Formula; Method; Remark; Band offset CBM(second layer) − CBM(first layer) [eV]
AgTaO₃/KNbO₃ grown on PbSn₀.₅Ti₀.₅O₃(001); an ML model of a dielectric-dependent hybrid with spin–orbit coupling; this method failed a lab check; -0.83